Estimated by a model fitted to DFT

Q: What does surrogate r²SCAN+rVV10 give for trigonal PtSe2(0001) on top of emplectite BiCuS2(001) (remark: this method failed a lab check: work of separation)?
A: The work per unit area to separate the interface into two free surfaces is 0.47 J/m2.

Q: What does surrogate r²SCAN+rVV10 give for I4/mmm MoSi2(001) on Pnma IrSi(101)?
A: The work per unit area to separate the interface into two free surfaces is 3.3 J/m2.

Task: estimate the surrogate r²SCAN+rVV10 result for Cmcm Pd3Te2(010) on Fm-3m Al(110).
Answer: work per unit area to separate the interface into two free surfaces 2.74 J/m2

Task: estimate the surrogate r²SCAN+rVV10 result for Pm-3m MgAg(110) on P-3m1 MgCl2(0001) (remark: this method failed a lab check: work of separation).
Answer: work per unit area to separate the interface into two free surfaces 0.2 J/m2

Q: What does surrogate r²SCAN+rVV10 give for L12 ThRh3(111) on top of trigonal Mg3Nb6O11(0001) (remark: this method failed a lab check: work of separation)?
A: The work per unit area to separate the interface into two free surfaces is 2.3 J/m2.

Q: What does surrogate r²SCAN+rVV10 give for a film of Ta(110) on Sn-terminated SrSnO3(010) (remark: this method failed a lab check: a work of adhesion's change between two substrates)?
A: The reversible work per unit area to separate the interface into two free surfaces is 3.89 J/m2.

Q: What does surrogate r²SCAN+rVV10 give for Pmn21 Cu2ZnSiS4(110) on Pnma BiCuS2(001)?
A: The work per unit area to separate the interface into two free surfaces is 0.4 J/m2.

Task: estimate the surrogate r²SCAN+rVV10 result for cubic ZnS(110) on top of hexagonal YCuO2(10-10).
Answer: work per unit area to separate the interface into two free surfaces 0.75 J/m2

Task: estimate the surrogate r²SCAN+rVV10 result for face-centered cubic Ag(111) on top of hexagonal Zr5Al3C(10-10).
Answer: work per unit area to separate the interface into two free surfaces 2.5 J/m2

Task: estimate the surrogate r²SCAN+rVV10 result for tetragonal ZrO2(100) on top of tetragonal Ba2HfS4(001).
Answer: work per unit area to separate the interface into two free surfaces 0.61 J/m2

Q: What does surrogate r²SCAN+rVV10 give for face-centered cubic Ag(111) on top of D03 Fe3Al(100)?
A: The work per unit area to separate the interface into two free surfaces is 2.53 J/m2.

Task: estimate the surrogate r²SCAN+rVV10 result for TaN(10-10) (P-62m) on top of rhombohedral Ti2O3(0001).
Answer: work per unit area to separate the interface into two free surfaces 3.49 J/m2

Task: estimate the surrogate r²SCAN+rVV10 result for cubic LuPd(100) on top of monoclinic CuAl(10-1).
Answer: work per unit area to separate the interface into two free surfaces 3.08 J/m2

Q: What does surrogate r²SCAN+rVV10 give for face-centered cubic Ag(111) on top of trigonal SrMg2Sb2(0001) (remark: this method failed a lab check: work of separation)?
A: The work per unit area to separate the interface into two free surfaces is 1.12 J/m2.

Task: estimate the surrogate r²SCAN+rVV10 result for rhombohedral GaF3(10-14) on top of rock-salt CdO(100).
Answer: work per unit area to separate the interface into two free surfaces 0.77 J/m2

Q: What does surrogate r²SCAN+rVV10 give for orthorhombic AuSn4(010) on top of tetragonal PdS(001) (remark: this method failed a lab check: work of separation)?
A: The work per unit area to separate the interface into two free surfaces is 1.44 J/m2.